Machine-learning estimates, not calculations

Task: estimate the ML-r2SCAN+rVV10 result for Pm-3m PdCu3(110) on R-3 ZnTiO3(0001) (remark: this method failed a lab check: work of separation).
Answer: ideal work of separation (W_sep) 1.56 J m-2

Q: What does ML-r2SCAN+rVV10 give for BaAgP(10-10) [P6_3/mmc] covered by YNiSb(100) [F-43m]?
A: The ideal work of separation (W_sep) is 1.44 J m-2.